Rough figures, taken from calculations and perturbed at random

Crystal; Space group; Case; Theory; Remark; Pair binding energy (> 0 is attractive) for neutral defects [eV]
monoclinic HfO2; P21/c; Ba on Hf's site next to W on Hf's site; approximate HSE06 hybrid DFT; the host may rearrange around Ba_Hf(0); 5.75